tetragonal RhYP (I4, no. 79) by ML-r2SCAN -> bulk resistivity at room temperature 117 μΩ cm
tetragonal Be₃HgTe₄ (P-42₁m, no. 113), S on the Hg site by ML-r2SCAN+rVV10 with HSE06 band edges (remark: further charges may be stable) -> acceptor ionization energy (0/−1) 1.02 eV
ZnTe(001)–La₅Si₃ interface by ML-r2SCAN -> specific interfacial energy -1.34 J m-2
amorphous Zr49Cu29Si22 by ML-r2SCAN (remark: a learned potential made the glass) -> density 6.50 g/cm³
Pm-3m CsCl(110) on Fm-3m Xe(100) by ML-r2SCAN+rVV10 with HSE06 band edges -> E_v(CsCl) - E_v(Xe) 1.49 eV
orthorhombic Mn₄Ti₆C₃N₅ (Pmna, no. 53), (111) surface by ML-RPBE -> RPBE ΔE_ads(*H) -0.44 eV
tetragonal Sn₂PdNiBa (I-4m2, no. 119) by ML-r2SCAN -> plasma energy ħω_p 4.50 eV
rhombohedral Si₂N₃H₆ (R-3c, no. 167) by ML-r2SCAN -> G 11.7 GPa
interface of SiGe (96.875% Ge) with SiGe (37.5% Ge) grown on Si₀.₅Ge₀.₅(001) by ML-HSE06 with spin–orbit coupling (remark: this method failed a lab check) -> E_c(Si₀.₆₂₅Ge₀.₃₇₅) - E_c(Si₀.₀₃₁₂₅Ge₀.₉₆₈₇₅) -0.34 eV
monolayer PdSe2 on Cu(100) by ML-r2SCAN+rVV10 -> unrelaxed separation energy per unit area 2.01 J m-2
triclinic SrSc₂Se₄O₁₂ (P-1, no. 2), Cl on the O site by ML-HSE06 (remark: further charges may be stable) -> acceptor ionization energy (0/−1) 3.26 eV
NiAl(110)/1L WS₂ contact by ML-r2SCAN+rVV10 -> unrelaxed separation energy per unit area 0.58 J m-2